These calculated values have been blurred a little, so none is exact.

The table lists the approximate r2SCAN with HSE06 band edges φBp for a Pd₂Ga/InAlAs₂(001) stack (remark: this method failed its lab check) as about 1.04 eV.
The φBp for a La/α-Ga₂O₃(112̄0) stack (remark: this method failed its lab check), according to approximate r2SCAN with HSE06 band edges, is 4.91 eV.
Note that the approximate r2SCAN with hybrid band edges valence band offset (hole barrier) for a-Ga₀.₈Al₀.₂O₁.₅ on a GaN substrate (remark: a learned potential made the glass) is about 0.86 eV.
For the φBp for a Hf₂Si/diamond(111) stack (remark: this method failed its lab check), the approximate r2SCAN with HSE06 band edges value is 1.29 eV.
With exchange and correlation described by approximate r2SCAN+rVV10 with HSE06 band edges, the φBp for Fm-3m VH2(111) on Pnma Sr2Ge(001) (remark: this method failed a lab check: a barrier's change between two metals on one substrate) is about 0.78 eV.
The approximate r2SCAN+rVV10 with HSE06 band edges data give the φBp for P63/mmc V2AlC(0001) on P21/m HfS3(001) (remark: this method failed a lab check: a barrier's change between two metals on one substrate) as about 2.12 eV.
In this work, the φBp for ZrSi on CdS(0001) (remark: this method failed a lab check: a barrier's change between two contacts on one III–V crystal; this method failed a lab check: a barrier's change between two nitrides or other such compounds on Si or Ge) at the approximate r2SCAN with HSE06 band edges level is about 1.75 eV.
In the approximate r2SCAN+rVV10 with HSE06 band edges description of a film of RuAl(110) (Pm3̄m) on Lu₂WO₆(001) (P2/c) (remark: this method failed a lab check: a barrier's change between two metals on one substrate), the φBp is 3.49 eV.
The approximate r2SCAN with HSE06 band edges data give the φBp for an YRh₅/SiGe(001) stack (remark: this method failed its lab check) as about 0.22 eV.
With the approximate r2SCAN with HSE06 band edges functional, the φBp for VRh3 on ZnO(10-10) (remark: this method failed its lab check) works out to 2.33 eV.
Checked the approximate r2SCAN with HSE06 band edges φBp for a Zn/Ga₂AsSb(001) stack (remark: this method failed a lab check: a barrier's change between two contacts on one III–V crystal; this method failed a lab check: a barrier's change between two nitrides or other such compounds on Si or Ge) and got about 0.0 eV.
